Rough figures, taken from calculations and perturbed at random

* monoclinic HfO2, single Sn atom replacing Hf and Nb on the Hf sublattice on neighbouring sites: approximate HSE06 binding energy at E_F = mid-gap 0.08 eV
* GaN (space group P63mc), interstitially diffusing Ru in charge state +2, wurtzite: approximate r2SCAN (remark: At the highest saddle the closed shell isn't the lowest electronic state; If the spin changes on the way, to 2 unpaired electrons, the barrier in r2SCAN could be as low as 2.25 eV; If the spin changes on the way, to 2 unpaired electrons, the barrier in HSE06 could be as low as 2.46 eV) diffusion barrier (within the (0 0 1) plane) 2.58 eV
* α-Al2O3, C_Al substitutional defect in the first coordination shell of C occupying one Al site: approximate HSE06 (remark: C_Al–C_Al(-4) may not be converged; C_Al–C_Al(-6) may not be converged) -4/-6 level, VBM-referenced 6.82 eV
* 4H-SiC, O_C substitution next to O in place of one C atom: approximate HSE06 depth of the +2/0 level below the CBM 0.7 eV
* HfZrO4 (space group Pc), first-neighbour pair formed by a single F atom replacing O and the Sc-on-Hf substitution, an ordered alloy: approximate HSE06 binding energy (positive if they attract) (F_O(+1) + Sc_Hf(0) → F_O–Sc_Hf(+1)) 0.45 eV
* wurtzite AlN, single Be atom replacing Al in the first coordination shell of a vacant Al site: approximate HSE06 (remark: Be_Al–v_Al can rearrange into a lower defect; v_Al can rearrange into a lower defect) neutral complex dissociation energy 0.35 eV